## NdCd(110) [Pm-3m]/AlSb(110) [F-43m] interface
ML-r2SCAN+rVV10 results
remark: this method failed a lab check
interface separation energy: 1.6 J m⁻²

## Ti2AlC(0001) [P63/mmc]/MnTe(0001) [P63/mmc] interface
ML-r2SCAN+rVV10 results
remark: this method failed a lab check
interface separation energy: 2.5 J m⁻²

## tetragonal GdLaGe2O7 (space group No. 92)
ML-r2SCAN and HSE06 results
static relative permittivity: 12

## TaPd3 on GaP(110)
ML-r2SCAN with HSE06 band edges results
remark: this method failed a lab check
Schottky barrier Φn: 1.2 eV

## non-crystalline (SiO2)0.71(Ta2O5)0.168(Al2O3)0.123
an ML model of a learned potential results
volumetric mass density: 3.5 g/cc

## RuO2(100) [P42/mnm] contact on BaTiF6(10-10) [R-3m]
ML-r2SCAN+rVV10 with HSE06 band edges results
remark: this method failed a lab check
Schottky barrier Φn: 1.4 eV

## monoclinic CdCu2GeTe2Se2 (space group No. 5)
ML-r2SCAN meta-GGA results
electronic part of the relative permittivity at the r²SCAN level: 14

## Ga2AsP(100) [P-4m2] [zincblende (110)]/Al2O3(01-12) [R-3c] heterojunction, fit 2
ML-r2SCAN+rVV10 with HSE06 band edges results
valence band offset of Ga2AsP with respect to Al2O3: 3.8 eV